## B1 Ga2 Ir6 (space group Fm-3m, cubic)
ML-r2SCAN results
plasma energy in r2SCAN: 4.43 eV

## Ag9 Hg1 Pd10 Si6 Ti1 (space group P-3m1, trigonal)
ML-r2SCAN results
plasma frequency: 4.30 eV